Sr2IrNi [Amm2] / ML-DFT (r2SCAN) / ε″ (interband, 1.5 eV) 13
Hf2CuSi2 [C2/m] / ML-DFT (r2SCAN) / ε″ (interband, 1.5 eV) 22
YAl3Ge3 [R-3] / ML-DFT (r2SCAN) / ε″ (interband, 1.5 eV) 14
VMoAlC [Cm] / ML-DFT (r2SCAN) / ε″ (interband, 1.5 eV) 21
ErTi4Cu9SnPt9 [P-3] / ML-DFT (r2SCAN) / ε″ (interband, 1.5 eV) 33
Y2GaIn2 [P4/mbm] / ML-DFT (r2SCAN) / ε″ (interband, 1.5 eV) 25
NiPtNb4 [C2/m] / ML-DFT (r2SCAN) / ε″ (interband, 1.5 eV) 40
Ag2PtGa8 [P4/mmm] / ML-DFT (r2SCAN) / ε″ (interband, 1.5 eV) 41
Ti2ZnIn [P4/mmm] / ML-DFT (r2SCAN) / ε″ (interband, 1.5 eV) 22
PdPt6Au [I4/mmm] / ML-DFT (r2SCAN) / ε″ (interband, 1.5 eV) 29
MgZr2In3 [P4/mmm] / ML-DFT (r2SCAN) / ε″ (interband, 1.5 eV) 21
ScCu2Si2 [I4/mmm] / ML-DFT (r2SCAN) / ε″ (interband, 1.5 eV) 23
Al2AgZn [Fm-3m] / ML-DFT (r2SCAN) / ε″ (interband, 1.5 eV) 36
NiIr [P4/mmm] / ML-DFT (r2SCAN) / ε″ (interband, 1.5 eV) 51
La3Zn3Ir2Pt [P-62m] / ML-DFT (r2SCAN) / ε″ (interband, 1.5 eV) 27
La2RhAg16 [R3m] / ML-DFT (r2SCAN) / ε″ (interband, 1.5 eV) 21
Nb2Pd6Pt [C2/m] / ML-DFT (r2SCAN) / ε″ (interband, 1.5 eV) 36
HoZrP2Pd6Rh [I-4m2] / ML-DFT (r2SCAN) / ε″ (interband, 1.5 eV) 25
Sc7AlSbRh5Au2 [R-3m] / ML-DFT (r2SCAN) / ε″ (interband, 1.5 eV) 12
HfPSe [Immm] / ML-DFT (r2SCAN) / ε″ (interband, 1.5 eV) 7
Ta4NiSiCo2 [P-6m2] / ML-DFT (r2SCAN) / ε″ (interband, 1.5 eV) 31
Ca8Sb2Pd [C2/m] / ML-DFT (r2SCAN) / ε″ (interband, 1.5 eV) 13
GaInTiTe3 [P2_1/m] / ML-r²SCAN+rVV10 / ε″ (interband, 1.5 eV) 17
Rh7Si3 [C2/m] / ML-DFT (r2SCAN) / ε″ (interband, 1.5 eV) 36
Y6FeSn4Rh [Fm-3m] / ML-DFT (r2SCAN) / ε″ (interband, 1.5 eV) 19
Co5MnSi2 [P-4m2] / ML-DFT (r2SCAN) / ε″ (interband, 1.5 eV) 18
Sc3Ni2 [R-3m] / ML-DFT (r2SCAN) / ε″ (interband, 1.5 eV) 19
Sc8SnO2 [C2/m] / ML-DFT (r2SCAN) / ε″ (interband, 1.5 eV) 20
Fe5Zn [P-62m] / ML-DFT (r2SCAN) / ε″ (interband, 1.5 eV) 22
LaZrSn4Zn2 [P-6m2] / ML-DFT (r2SCAN) / ε″ (interband, 1.5 eV) 33
Yb2Rh3Si5 [Ibam] / ML-DFT (r2SCAN) / ε″ (interband, 1.5 eV) 19
Rh4Cu5Al [P-1] / ML-DFT (r2SCAN) / ε″ (interband, 1.5 eV) 33